Surrogate-model predictions for known or invented materials:

With ML-r2SCAN+rVV10, we obtain for amorphous Si83Zr11Zn6 oxide (remark: a learned potential made the glass) a dens. of 2.61 g/cm³.
With ML-r2SCAN+rVV10, we obtain for amorphous Ta32Y29Bi27La12 oxide (remark: a learned potential made the glass) a dens. of 7.39 g/cm³.
Calculations on Zn0.34In0.06Si0.17S0.43 glass with ML-r2SCAN+rVV10 (remark: a learned potential made the glass) yield a dens. of 3.60 g/cm³.
With ML-r2SCAN+rVV10, we obtain for Al0.34Si0.31Zr0.25Lu0.1O1.78 glass (remark: a learned potential made the glass) a dens. of 4.11 g/cm³.
With ML-r2SCAN+rVV10, we obtain for AlLaOxNy glass (Al:La = 83:17, O:N = 24:76) (remark: a learned potential made the glass) a dens. of 3.92 g/cm³.
With ML-r2SCAN+rVV10, we obtain for Sc0.5Hf0.44Y0.06O1.72 glass (remark: a learned potential made the glass) a dens. of 6.67 g/cm³.
With ML-r2SCAN+rVV10, we obtain for amorphous Si90Mg10 oxynitride with 39% N (remark: a learned potential made the glass) a dens. of 2.68 g/cm³.
With ML-r2SCAN+rVV10, we obtain for Hf0.22Te0.55S0.23 glass (remark: a learned potential made the glass) a dens. of 6.24 g/cm³.
Calculations on amorphous Sc67Si33 oxide with ML-r2SCAN+rVV10 (remark: a learned potential made the glass) yield a dens. of 3.32 g/cm³.
With ML-r2SCAN+rVV10, we obtain for B0.53Si0.28Ge0.12Al0.07O1.7 glass (remark: a learned potential made the glass) a dens. of 2.25 g/cm³.
With ML-r²SCAN, we obtain for Fe0.82Ta0.09Te0.09 glass (remark: a learned potential made the glass) a dens. of 8.77 g/cm³.
With ML-r2SCAN+rVV10, we obtain for AlBOxNy glass (Al:B = 59:41, O:N = 83:17) (remark: a learned potential made the glass) a dens. of 2.70 g/cm³.
With ML-r2SCAN+rVV10, we obtain for Hf0.95Te0.05O2 glass (remark: a learned potential made the glass) a dens. of 9.30 g/cm³.
With ML-r2SCAN+rVV10, we obtain for W0.49Y0.31Zr0.2O2.335 glass (remark: a learned potential made the glass) a dens. of 5.86 g/cm³.
Calculations on SiCaLaOxNy glass (Si:Ca:La = 55:35:10, O:N = 68:32) with ML-r2SCAN+rVV10 (remark: a learned potential made the glass) yield a dens. of 3.32 g/cm³.
Calculations on non-crystalline Ca0.71Lu0.19Hf0.1 with ML-r²SCAN (remark: a learned potential made the glass) yield a dens. of 3.21 g/cm³.
Calculations on CaYOxNy glass (Ca:Y = 71:29, O:N = 62:38) with ML-r2SCAN+rVV10 (remark: a learned potential made the glass) yield a dens. of 3.49 g/cm³.
With ML-r²SCAN, we obtain for non-crystalline Co0.67W0.09B0.24 (remark: a learned potential made the glass) a dens. of 9.83 g/cm³.
With ML-r2SCAN+rVV10, we obtain for amorphous Zr52Ti24W24 oxide (remark: a learned potential made the glass) a dens. of 5.45 g/cm³.
Calculations on Ge0.24P0.04Se0.66S0.06 glass with ML-r2SCAN+rVV10 (remark: a learned potential made the glass) yield a dens. of 3.95 g/cm³.
With ML-r²SCAN, we obtain for Fe0.58B0.1P0.32 glass (remark: a learned potential made the glass) a dens. of 6.33 g/cm³.
Calculations on amorphous Cu80Ta10Si10 oxynitride with 20% N with ML-r2SCAN+rVV10 (remark: a learned potential made the glass) yield a dens. of 5.77 g/cm³.
Calculations on amorphous Fe46Si42Nb12 oxide with ML-r2SCAN+rVV10 (remark: a learned potential made the glass) yield a dens. of 3.50 g/cm³.
With ML-r2SCAN+rVV10, we obtain for amorphous Ta35Hf32Y25Ti8 oxide (remark: a learned potential made the glass) a dens. of 7.58 g/cm³.
Calculations on non-crystalline Zr0.7Fe0.3 with ML-r²SCAN (remark: a learned potential made the glass) yield a dens. of 6.84 g/cm³.
With ML-r2SCAN+rVV10, we obtain for Ag0.33W0.18Y0.14Se0.35 glass (remark: a learned potential made the glass) a dens. of 8.38 g/cm³.
Calculations on amorphous In35Sb20S29Te16 with ML-r2SCAN+rVV10 (remark: a learned potential made the glass) yield a dens. of 5.44 g/cm³.
Calculations on amorphous Y60Nb40 oxide with ML-r2SCAN+rVV10 (remark: a learned potential made the glass) yield a dens. of 5.14 g/cm³.
With ML-r2SCAN+rVV10, we obtain for Zr0.9Sc0.1O1.95 glass (remark: a learned potential made the glass) a dens. of 5.39 g/cm³.
With ML-r2SCAN+rVV10, we obtain for amorphous In45Ga32Zn17Zr6 oxide (remark: a learned potential made the glass) a dens. of 6.10 g/cm³.
With ML-r2SCAN+rVV10, we obtain for amorphous Al90Ge10 oxide (remark: a learned potential made the glass) a dens. of 3.41 g/cm³.
With ML-r²SCAN, we obtain for non-crystalline Fe0.68Al0.15W0.07B0.1 (remark: a learned potential made the glass) a dens. of 7.80 g/cm³.